Calculated results with some random noise added

With approximate HSE06, we obtain for the complex formed by vanadium incorporated on the silicon sublattice and a hydrogen interstitial in 4H-SiC (space group P6_3mc) a transition level above valence band (-1/-2) of 2.44 eV.

Calculations on La at a site normally held by Hf adjacent to the Sr_Hf substitutional defect in monoclinic HfO2 with approximate HSE06 (remark: the host may rearrange around La_Hf–Sr_Hf(0); the host may rearrange around Sr_Hf(0)) yield a binding energy, neutral complex from neutral partners of 0.81 eV.

With approximate HSE06, we obtain for C on the N site paired with a vacancy on the N site in wurtzite GaN a binding energy with pair and constituents neutral of 3.26 eV.